Output of a DFT surrogate (not first-principles results)

formula & method & free energy of segregation to grain boundaries [eV] \\
\hline
Mo impurity in HCP Co at T = 750 K & ML-r²SCAN & -0.25 \\
H in hcp Co at 550 K & ML-r²SCAN & -0.18 \\
Sb-doped Ta at 700 K & ML-r²SCAN & -0.70 \\
C-doped Al at 900 K & ML-r²SCAN & -0.45 \\
Br-doped Ni at 750 K & ML-r²SCAN & -1.24 \\
Hg-doped Ag at 900 K & ML-r²SCAN & -0.12 \\
Li in Ir at 750 K & ML-r²SCAN & -0.35 \\
La-doped Al at 550 K & ML-r²SCAN & -1.81 \\